Neural-network predictions for real and hypothetical materials.

monoclinic LaRuCl₄F (C2/m, #12) by ML-hybrid DFT (HSE06) → predicted Eg 2.78 eV
monoclinic Al₃O₃(PO₄) (C2, #5) by ML-DFT (r2SCAN) → effective mass of holes 6.6 m0
orthorhombic Lu₂Ge₃ (Immm, #71), (0 1 1) surface by ML-RPBE → adsorption energy of atomic nitrogen at the GGA-RPBE level -0.20 eV
orthorhombic Ba₃Sr₄O₇ (Immm, #71), barium-site cesium (CsBa), Δμ at the growth limit of lowest defect ΔHf by ML-r2SCAN with HSE06 band edges (remark: further charges may be stable) → formation energy with the Fermi level at midgap -0.37 eV
cubic Cd₆MnSe₈ (Fm3̄m, #225) by ML-DFT (r2SCAN) → predicted Eg 0.00 eV
orthorhombic MgCoP (Pnma, #62) by ML-DFT (r2SCAN) → modulus of elasticity in shear 82 GPa
tetragonal HfTaSi (P4/nmm, #129) by ML-DFT (r2SCAN) → compression modulus 177 GPa
orthorhombic K₃AlP₂ (Pmn2₁, #31) by ML-DFT (r2SCAN) → average electron effective mass 0.29 m0